Calculated results with some random noise added

SrTiO3 in I4/mcm, beryllium migration by the interstitial mechanism, tetragonal, charge +2; approximate r2SCAN; migration barrier (in all three dimensions): 1.73 eV
cubic BN, 0 state of Pt on interstitial sites; approximate r2SCAN; energy barrier for diffusion (excluding formation) (in all three dimensions): 4.47 eV
ZnS in F-43m, +1 state of Cl_S bound to a nearest-neighbour S vacancy, zinc-blende; approximate r2SCAN; migration enthalpy (in all three dimensions): 2.54 eV
zircon, ZrSiO4, diffusing Sb interstitials carrying total charge -1; approximate r2SCAN; diffusion barrier (along [0 0 1]): 0.27 eV